ML estimates for known or invented materials.

We ran ML-DFT (r2SCAN) on Sc$_4$Pd$_7$Si$_6$ (Im$\bar{3}$m) and found that its shear modulus is 78 GPa.